Machine-learning estimates, not calculations

[ML-r2SCAN+rVV10] hexagonal YGa₂(0001)/rhombohedral MoS₂(0001) interface (remark: this method failed a lab check: work of separation): ideal work of separation = 1.7 J/m²
[ML-r2SCAN+rVV10] Pm-3m CoAl(110) on Pnma YScO3(001) (remark: this method failed a lab check: work of separation): ideal work of separation = 1.64 J/m²